These calculated values have been blurred a little, so none is exact.

For a system consisting of In_Ge or In_Si at the Si0.5Ge0.5/Si(111) interface (areal density 0.65 × 10¹⁴ cm⁻²) (remark: the alloy is an ordered stand-in), the approximate r2SCAN segregation energy from bulk Si0.5Ge0.5 is about 0.12 eV.
For a system consisting of the GaS/SnSb2Te4 vdW heterojunction (remark: this method failed a lab check: barrier for holes), the approximate r²SCAN+rVV10 with HSE06 band edges valence-band edge of SnSb2Te4 above that of GaS is 1.66 eV.
[approximate HSE06] The metastable trap depth E_c − E_t (0/−1) for Si on La's site next to a vacancy of La in hexagonal La2O3 (P-3m1) (remark: the host may rearrange around Si_La–v_La(0); Si_La–v_La can rearrange into a lower defect) is 3.5 eV.
If you need the change in electron barrier height (ΔΦ_B,n) for B for Si in plane 4 (site 1, with 4 Si as neighbours) at a contact of amorphous Ti0.50Si0.50 on Si, sample 6, approximate r²SCAN (VASP, relaxed, k points: 4) gives 0.76 eV.
The approximate r2SCAN prediction for the metastable trap level E_t − E_v (0/−1) of Hf on Ge's site next to interstitial H in α-quartz GeO2 (P3121) (remark: the host may rearrange around Hf_Ge–H_i(-1)) is 3.52 eV.
Approximate HSE06+SOC puts the conduction-band edge of Al0.9375Ga0.0625Sb above that of In0.125Al0.1875Ga0.6875Sb for an In0.125Al0.1875Ga0.6875Sb/AlxGa1−xSb (x = 0.9375) heterostructure on InAs(110) at 0.4 eV.
Approximate HSE06+SOC predicts the valence-band edge of InAs0.6875P0.3125 above that of InAs for an InAs1−xPx (x = 0.3125)/InAs heterostructure on InAs(110) to be about 0.12 eV.
For a (20-23) grain boundary in Ru, second form, with S in hole 1, the approximate r2SCAN segregation energy per defect is about -2.14 eV.
The conduction-band edge of AlAs0.4375P0.5625 above that of In0.0625Al0.9375P that approximate HSE06+SOC assigns to an InxAl1−xP (x = 0.0625)/AlAs1−xPx (x = 0.5625) heterostructure on GaP(001) is about 0.06 eV.
Going by approximate r2SCAN, the association energy (positive = bound) for Al_{Ge}′ + F_{O}^{•} → (Al_{Ge}-F_{O})^{×} for germanium-site aluminum paired with oxygen-site fluorine (Al_{Ge}–F_{O}) in quartz-type GeO2 should be about 1.68 eV.
Property: segregation energy per defect; system: the second form of the Σ = 27 (115) CSL boundary in iridium with H occupying the compact Ir site; approximate r²SCAN (Ansatz, on a learned potential's structure, mesh ang: 24) value: -0.77 eV.
Approximate HSE06 | silicon-vacancy-assisted migration of silicon-site nitrogen in 4H-SiC (singly positive) (remark: In r2SCAN a form with the empty site further from the guest, or the host further rearranged, lies up to 0.9 eV below the lowest compact form; In r2SCAN the search met a form with two or more host atoms on other elements' sites, 7.3 eV under the path's top; The program warned of excitonic_instability at the lowest form or on the highest hop, so an electronic state may not be the lowest; At the highest saddle the closed shell isn't the lowest electronic state) | highest transition state energy for dopant hopping | about 8.11 eV
